Crystal	Symmetry	System	Functional	Remark	Result
InP (110) contacted by TaNi$_2$	-	-	ML-r2SCAN with HSE06 band edges	this method failed a lab check	E$_c$ − E$_F$ at the interface 0.32 eV
GdGa2Ru4O13	Pbcn	(010) surface	ML-r2SCAN	-	surface energy 1.40 J m-2
CoSi$_2$ (111) contact to MoSi$_2$N$_4$ monolayer	-	-	ML-r2SCAN+rVV10 with HSE06 band edges	this method failed a lab check	E$_c$ − E$_F$ at the interface 1.29 eV
Hf$_4$Sc$_3$Ti$_2$Co$_3$B$_{12}$	R-3m	-	ML-r2SCAN	-	B$_0$ 188 GPa